Machine-learning estimates, not calculations

When migration of interstitial Lu in SiO2 (space group P3221) (α-quartz, charge +1) is calculated with ML-predicted r2SCAN, the long-range migration barrier is 0.56 eV.
When interstitial Se [+1] in ZnO (wurtzite) is calculated with ML-estimated r2SCAN, the migration barrier is 0.71 eV.
When interstitial Mo in charge state +4 in 3C-SiC is calculated with ML-estimated r2SCAN, the migration energy is 2.84 eV.
When Si migration by the interstitial mechanism in Al2O3 (space group C2/m) (θ-phase, charge +2) is calculated with ML-estimated r2SCAN, the hopping barrier for long-range diffusion is 0.99 eV.
When Br in interstitial configuration carrying total charge +3 in SnO2 (rutile) is calculated with estimated r2SCAN, the migration enthalpy is 1.24 eV.
We ran ML-estimated r2SCAN on the +2 state of interstitial W in ZnSe (space group F-43m) (zinc-blende) and found that its kinetic barrier to long-range diffusion is 1.06 eV.
When Au interstitial, q = +3 in CaF2 (fluorite-type) is calculated with estimated r2SCAN, the migration enthalpy is 2.14 eV.
We ran ML-predicted r2SCAN on Cr on interstitial sites in charge state 0 in HfZrO4 (ordered ferroelectric) and found that its migration energy is 1.94 eV.
When migration of interstitial Al in ZrO2 (space group P21/c) (monoclinic, charge +3) is calculated with surrogate HSE06, the migration enthalpy is 2.25 eV.
We ran estimated r2SCAN on the interstitial Ge atom with charge +4 in In2O3 (bixbyite) and found that its kinetic barrier to long-range diffusion is 1.5 eV.
When the Si interstitial in charge state 0 in zinc-blende BAs is calculated with ML-predicted r2SCAN, the migration enthalpy is 1.18 eV.
When interstitial S diffusion in GaAs (space group F-43m) (zinc-blende, charge +2) is calculated with surrogate r2SCAN, the rate-limiting migration barrier is 1.15 eV.
We ran ML-estimated r2SCAN on W interstitial carrying total charge 0 in zinc-blende ZnS and found that its migration barrier is 1.16 eV.
We ran estimated HSE06 on migration of interstitial tin in AlAs (space group F-43m) (zinc-blende, charge +1) and found that its long-range migration barrier is 1.33 eV.
When interstitial W atoms with charge +3 in Y3Al5O12 (garnet) is calculated with estimated HSE06, the kinetic barrier to long-range diffusion is 1.51 eV.
When C_i^-2 in GaP (space group F-43m) (zinc-blende) is calculated with ML-estimated r2SCAN, the migration barrier is 1.12 eV.